Estimated by a model fitted to DFT

## cubic InSb (100) covered by cubic SnTe (110)
ML-r²SCAN+rVV10 results
W<sub>sep</sub>: 0.5 J/m2